Crystal; Symmetry; Case; Theory; Remark; Transition level above valence band (+1/0) [eV]
CdAlSbSe; P-6c2; neodymium-for-cadmium substitution; ML-HSE06; "further charges may be stable; 4f levels left out"; 1.3
ordered Ge0.5Si0.5S2; I-4; antimony-for-germanium substitution; ML-r2SCAN with HSE06 band edges; further charges may be stable; 1.9
yttrium pyrogermanate; C2/m; germanium monovacancy; ML-r2SCAN with HSE06 band edges; further charges may be stable; 2.5
Er2ZrS5; Pnma; interstitial erbium; ML-r2SCAN+rVV10 with HSE06 band edges; "further charges may be stable; 4f levels left out"; 2.0
Mg2Zn3CdSe6; Pbcn; interstitial lithium atom; ML-r2SCAN+rVV10 with HSE06 band edges; further charges may be stable; 2.6
BaAs2; Pc; tellurium-for-arsenic substitution; ML-DD-RSH-CAM; further charges may be stable; 0.6
Ca4MgSi2N6; Fddd; P on N's site; ML-DD-RSH-CAM; further charges may be stable; 0.8
Zn4(P2S6)3; C2/m; bromine-for-sulfur substitution; ML-r2SCAN+rVV10 with HSE06 band edges; further charges may be stable; 1.5
YBS3O12; C2/c; Nb on Y's site; ML-HSE06; further charges may be stable; 3.1
germanium disulfide; I-42d; cobalt-for-germanium substitution; ML-r2SCAN with HSE06 band edges; further charges may be stable; 0.5
zinc carbonate; R-3c; scandium-for-zinc substitution; ML-HSE06; further charges may be stable; 5.0
Sr2Bi2O7; Imma; interstitial lithium atom; ML-r2SCAN with HSE06 band edges; further charges may be stable; 1.6
Na3(HfO3)F; Cmc2_1; fluorine monovacancy; ML-r2SCAN with HSE06 band edges; further charges may be stable; 3.9
silicon diarsenide; Pbam; oxygen-for-arsenic substitution; ML-r2SCAN+rVV10 with HSE06 band edges; further charges may be stable; 0.4
K2BeGeTe4; I-42m; fluorine-for-tellurium substitution; ML-DD-RSH-CAM; further charges may be stable; 1.0
copper cadmium germanium sulfide; Pmn2_1; indium-for-cadmium substitution; ML-DD-RSH-CAM; further charges may be stable; 2.1
Pb3ZrTi2O9; Cm; niobium-for-zirconium substitution; ML-r2SCAN with HSE06 band edges; further charges may be stable; 3.0
RbAgO; I4/mmm; interstitial silver; ML-HSE06; further charges may be stable; 0.6
calcium sulfide; Fm-3m; praseodymium-for-calcium substitution; ML-r2SCAN with HSE06 band edges; "further charges may be stable; 4f levels left out"; 3.3
Cs2S2O3·H2O; C2/m; oxygen antisite on the cesium site; ML-r2SCAN+rVV10 with HSE06 band edges; further charges may be stable; 1.2
Be5Sb2Te4; C2221; Be on Sb's site; ML-DD-RSH-CAM; further charges may be stable; 0.3
Al7TlIn2As10; P4_222; silicon-for-thallium substitution; ML-HSE06; further charges may be stable; 1.4
ScGa7N8; Cm; Si on Ga's site; ML-r2SCAN with HSE06 band edges; further charges may be stable; 3.4
RbDyS2; R-3m; lanthanum-for-rubidium substitution; ML-r2SCAN+rVV10 with HSE06 band edges; "further charges may be stable; 4f levels left out"; 3.1